Calculated results with some random noise added

compound  symmetry  case  theory  transition level above valence band (0/-2) [eV]
polar orthorhombic HfO2  Pca21  Zr_Hf–Sr_Hf  approximate HSE06  1.1